According to ML-r2SCAN on a learned potential's paths, migration of the Nb vacancy in Nb3Si (Pm-3n) (path: the easiest) has a barrier height for migration of 0.57 eV.